Calculated results with some random noise added

wurtzite GaN, C occupying one N site and Ca on the Ga sublattice side by side by approximate HSE06 → fixed-charge binding energy (q = -2) -1.34 eV
4H-SiC (P63mc), nearest-neighbour pair of the S_C substitutional defect and As occupying one Si site by approximate HSE06 → reaction energy gain for As_Si(+1) + S_C(0) → As_Si–S_C(+1) 0.99 eV
sapphire (Al2O3), Mg_Al-Zr_Al pair by approximate HSE06 → binding energy for E_F pinned at mid-gap 0.26 eV
Si, Ca in interstitial configuration [+2], diamond-cubic by approximate r2SCAN → migration energy (in all three dimensions) 1.91 eV
monoclinic Ga2O3, 1NN complex of a single Ga vacancy with the S_O substitutional defect by approximate HSE06 (remark: S_O–v_Ga(+5) may not be converged; S_O–v_Ga can rearrange into a lower defect; S_O(+4) may not be converged; the host may rearrange around S_O(+4); v_Ga(+2) can rearrange into a lower defect; the host may rearrange around v_Ga(+2); v_Ga can rearrange into a lower defect) → binding energy evaluated at the host's own trapped hole's level 7.14 eV
wurtzite BeO, interstitial Hf atoms carrying total charge +4 by approximate r2SCAN → diffusion barrier (within the (0 0 1) plane) 1.59 eV
C, He interstitial in the 0 charge state, diamond-cubic by approximate r2SCAN → diffusion barrier (in all three dimensions) 2.19 eV
HfO2 (Pca21), nearest-neighbor pair of zirconium on the hafnium site and zirconium substituting for hafnium by approximate HSE06 → 0/-1 ionization level above the VBM 5.77 eV
cubic BN, V_B-H_i pair by approximate HSE06 → thermodynamic charge transition level (0/-1) from the valence band 2.2 eV
rutile SnO2, substitutional Sb on the Sn site next to a vacant O site by approximate HSE06 → binding energy for Sb_Sn(+1) + v_O(0) → Sb_Sn–v_O(+1) 0.5 eV
α-quartz SiO2, one K atom in an interstitial position and a single Ga atom replacing Si side by side by approximate HSE06 → transition level above valence band (+1/0) 1.24 eV
ZrSiO4 (I41/amd), migration of interstitial ruthenium, zircon-type, charge +2 by approximate HSE06 (remark: At the highest saddle the closed shell isn't the lowest electronic state; If the spin changes on the way, to 2 unpaired electrons, the barrier in r2SCAN could be as low as 1.82 eV; If the spin changes on the way, to 2 unpaired electrons, the barrier in HSE06 could be as low as 1.93 eV) → migration enthalpy (along [0 0 1]) 1.91 eV
LiTaO3, S_O + V_O complex in the +2 charge state, rhombohedral by approximate r2SCAN (remark: The lowest form's or the saddle's largest moves, in the smaller cell and then in HSE06, add up to over 0.8 Å, so HSE06's value is less sure) → migration barrier (within the (0 0 1) plane) 1.86 eV
bixbyite Sc2O3, vacancy of O next to a vacancy of Sc by approximate HSE06 → stabilization energy of the pair in v_O(+2) + v_Sc(-3) → v_O–v_Sc(-1) 3.17 eV
Y2O3 (Ia-3), interstitial Mn carrying total charge +3, bixbyite, unpaired electrons: 4 by approximate r2SCAN (remark: r2SCAN's barrier changed by -0.33 eV from the smaller supercell to the larger, so it may not be converged in the cell's size) → diffusion barrier (in all three dimensions) 0.38 eV
monoclinic ZrO2, Mg-on-Zr substitution next to the Si-on-Zr substitution by approximate HSE06 → binding energy (Fermi level at mid-gap) 0.24 eV
GaP (F-43m), +1 state of Br_i, zinc-blende by approximate r2SCAN → activation energy for migration (in all three dimensions) 1.21 eV
bixbyite In2O3, In monovacancy with the Mg-on-In substitution as its nearest neighbour by approximate HSE06 (remark: the host may rearrange around v_In(+1)) → energy lowering upon pairing, Mg_In(-1) + v_In(+1) → Mg_In–v_In(0) 1.24 eV
zinc-blende GaAs, vacancy left by a missing As atom with the Si-on-Ga substitution as its nearest neighbour by approximate HSE06 (remark: Si_Ga–v_As can rearrange into a lower defect; v_As can rearrange into a lower defect) → binding energy (positive if they attract) (between neutral defects) 1 eV
hexagonal La2O3 (P-3m1), N_O-N_O pair by approximate HSE06 (remark: N_O–N_O(+4) may not be converged; the host may rearrange around N_O(+2); a level of N_O–N_O may be missing) → binding energy (positive if they attract) (N_O(+2) + N_O(+2) → N_O–N_O(+4)) 3.63 eV
HfZrO4 (Pc), nearest-neighbor pair of W in place of one Hf atom and a Sc atom occupying a Hf site, an ordered alloy by approximate HSE06 (remark: some electrons of Sc_Hf–W_Hf(-4) may be the host's own; some electrons of Sc_Hf–W_Hf(-5) may be the host's own) → transition level for -4/-5 relative to the VBM 5 eV
Si2N2O (Cmc21), C substituting for N by approximate HSE06 → transition level above valence band (+1/0) -0.24 eV
rock-salt MgO, Ga_Mg-Sc_Mg complex by approximate HSE06 → binding energy (positive if they attract) (between neutral defects) 1.58 eV
wurtzite AlN (P63mc), B on Al's site next to B on Al's site by approximate HSE06 → complex binding energy with E_F at the valence band's top -0.13 eV